Output of a DFT surrogate for possibly hypothetical materials:

ML-r²SCAN+rVV10 predicts that RbInSO [No. 55] has a conduction-band effective mass of 0.3 m_e. ML-r2SCAN gives Sc5Te4Cu [No. 123] a heat of formation of -1.1 eV atom⁻¹. an ML model of a dielectric-dependent hybrid+SOC predicts that the β-AlxIn1−xGaO3 (x = 0.5)/β-Al0.5In0.25Ga1.25O3 heterojunction, coherently strained to (001)-oriented β-AlIn0.25Ga0.75O3 (remark: this method failed a lab check) has a valence band offset ΔE_v (positive if lower in the second layer) of 0.2 eV. ML-r2SCAN predicts that La3Ir on amorphous ZrO2 with 7 O/nm² between them (remark: a learned potential made the glass) has a work of separation W_sep without relaxation of 3.7 J m⁻². an ML model of the study of a defect (r²SCAN, against HSE06's band edges, with one trapped carrier's self-interaction removed) predicts that interstitial Cl in BaO2 [I4/mmm] (remark: further charges may be stable) has a formation energy of the defect with the Fermi level at mid-gap, under growth conditions that favour it of 3.0 eV. ML-r²SCAN+U predicts that CaMgCrF7 [P21/c] (remark: without LO-TO splitting) has a highest Γ-point phonon frequency of 638 cm-1. an ML model of a dielectric-dependent hybrid+SOC predicts that the β-AlGaO3/β-AlInxGa1−xO3 (x = 0.25) heterojunction, coherently strained to (001)-oriented β-Al0.75Ga1.25O3 (remark: this method failed a lab check) has a conduction band offset ΔE_c (positive if lower in the first layer) of -0.4 eV. ML-r2SCAN gives La4Pt5Au2 [No. 10] a predicted electronic band gap of 0.0 eV. ML-HSE06 gives a (110) slab of Sn5O2(AsO4)2 [No. 2] (from the bulk band edges) an ionization potential (IP) of 5.8 eV. an ML model of the study of a defect (r²SCAN+rVV10, against HSE06's band edges) gives a Mo atom occupying a vanadium lattice site (Mo_V) in V2O5 [No. 12] (remark: further charges may be stable) a formation energy of the defect with the Fermi level at mid-gap, under growth conditions that favour it of -0.9 eV. ML-r²SCAN with HSE06 band edges predicts that ZrGe2 on Ge(111) (remark: this method failed a lab check) has an electron barrier height of 0.5 eV. ML-r2SCAN gives RuAl on SiGe(110) an interfacial energy of 0.5 J m⁻². ML-HSE06 gives FeRhO2(SO4) [I-4] an ion-clamped dielectric constant of 4.9. ML-r2SCAN gives a (001) slab of BaRhIn6 [No. 123] a surface energy γ of 0.8 J m⁻². ML-r²SCAN+rVV10 gives amorphous B0.54Al0.24P0.22O1.72 (remark: a learned potential made the glass) a mass density (ρ) of 2.2 g/cm³. ML-r2SCAN gives SrNi20P12O [No. 221] a predicted electronic band gap of 0.0 eV.